formula, theory, specific interfacial energy [J/m2]
Ni2Si/Ga2AsSb (110) interface, ML-r2SCAN, 1.2
Sc3FeC4/O-terminated diamond (110) interface, ML-r2SCAN, -3.4
RuB2 on In2AsP(110), ML-r2SCAN, 1.3
CuAl/CdSe (000-1) interface, ML-r2SCAN, 0.7